Surrogate-model predictions

Crystal	Functional	Remark	Work of separation [J/m²]
B2 TbMg(111)/cubic Pd₁₃Te₃(111) interface	estimated r2SCAN+rVV10	-	3.91
A15 Nb₃Te(100)/cubic NiMnSb(111) interface	estimated r2SCAN+rVV10	-	3.37
Cmmm Ta5B6(010) on Pm-3m ZrRu(110)	estimated r2SCAN+rVV10	-	5.37
hexagonal NdGa₂(101̄2)/bcc tantalum(110) interface	estimated r2SCAN+rVV10	-	3.15
cubic Pd₃Sn(100)/tetragonal barium titanate (100) interface	estimated r2SCAN+rVV10	this method failed a lab check: work of separation	1.91
P63/mcm Ti5Si3(0001) on P4/mmm TiAl(101)	estimated r2SCAN+rVV10	-	3.56
Fd-3m HfW2(110) on I4/m Ti4O5(101)	estimated r2SCAN+rVV10	-	4.23
C2/m HgCdO2(100) on P3221 CaIr2P2(10-10)	estimated r2SCAN+rVV10	-	1.45